To the reader: each result here is what a machine-learned model estimates the named functional would give, not a calculation or measurement. Some random noise has been added.

Within ML-estimated HSE06, the binding energy E$_b$ for neutral defects (positive = bound) for a pair made of a Fe-for-Si substitution and a Ga-for-Ge substitution in zincblende Si$_{0.5}$Ge$_{0.5}$ (an ordered alloy) comes to about 0.5 eV.
According to ML-estimated HSE06, the E_bind (neutral pair from neutral constituents, > 0 is attractive) for B(Si)–Nb(Si) in zinc-blende Si0.5Ge0.5 (alloy with ordered site occupancy) equals 1.30 eV.
Q: What is the ML-estimated HSE06 vacancy-dopant cluster binding energy (amount by which the neutral cluster lies below all its isolated neutral parts) for a vacancy with one Mg and two P on neighbouring lattice sites in diamond-cubic Ge (Fd3̄m, #227)? A: 5.3 eV.
Result for the Br_Sb–Mo_i center in gallium antimonide-I, ML-estimated HSE06 level, E_bind (neutral pair from neutral constituents, positive = bound): 1.2 eV.
Turning to the Al(111)/V-terminated VB<sub>2</sub>(0001) junction incorporating Ti at an areal density of 9.7 nm^-2 (remark: not checked against measurements), the ML-estimated r2SCAN relaxed interfacial work of separation amounts to 4.3 J m⁻².
Going by ML-estimated HSE06, the complex binding energy for neutral pair from neutral constituents (isolated defects minus complex) for a tungsten–vacancy defect pair (W_i–Va_N) in hexagonal boron nitride should be 4.0 eV.
